Machine-learning estimates, not calculations

compound  space group  case  functional  remark  result
monoclinic HZO (HfZrO4)  Pc, no. 7  boron-lanthanum pair (B_Zr–La_Zr), ordered alloy structure  ML-estimated HSE  shallow levels aren't counted  trap level Et − Ev (+/0) 0.71 eV
diamond-cubic Ge  Fd-3m  Ag on Ge's site next to B on Ge's site  ML-HSE  -  binding energy of the complex for n-type limit, EF = Ec (positive = bound) -0.34 eV
wurtzite aluminum nitride  -  gallium-oxygen pair (Ga_Al–O_i)  surrogate HSE  shallow levels aren't counted  trap level Et − Ev (0/2-) 3.08 eV
cubic indium phosphide  F-43m, no. 216  chromium-potassium pair (Cr_i–K_i)  estimated HSE  -  binding energy of the complex for Cr_i^• + K_i^• → (Cr_i–K_i)^•• (positive = bound) -0.14 eV
cubic boron arsenide  -  vacancy-nickel pair (V_As–Ni_i)  ML-HSE  shallow levels aren't counted  trap level Et − Ev (+/0) 0.54 eV
orthorhombic yttrium fluoride (YF3)  Pnma, no. 62  interstitial palladium diffusion, orthorhombic, doubly positive  ML-predicted r²SCAN  -  migration barrier 1.82 eV
bixbyite indium oxide  -  carbon-sulfur pair (C_In–S_O)  ML-predicted HSE  -  binding energy of the complex for C_In^• + S_O^•••••• → (C_In–S_O)^••••••• (positive = bound) 0.98 eV
B4 zinc oxide  -  barium-zirconium pair (Ba_Zn–Zr_Zn)  ML-predicted HSE  -  binding energy of the complex for EF = Ev + Eg/2 (positive = bound) 0.13 eV
zinc-blende SiGe  F-43m, no. 216  carbon-iron pair (C_Ge–Fe_i), ordered alloy structure  surrogate HSE  shallow levels aren't counted  trap level Et − Ev (+/0) 0.56 eV
alpha-SnO  P4/nmm  Ga on Sn's site next to Zr on Sn's site  ML-HSE  -  binding energy of the complex for Ga_Sn′ + Zr_Sn^× → (Ga_Sn–Zr_Sn)′ (positive = bound) 0.05 eV
wurtzite GaN  P63mc  Cd on Ga's site next to interstitial Cu  ML-HSE  shallow levels aren't counted  trap level Et − Ev (+/0) 1.15 eV
tetragonal zirconia (ZrO2)  P4_2/nmc, no. 137  interstitial iron diffusion, tetragonal, triply positive  ML-estimated HSE  -  migration barrier 2.32 eV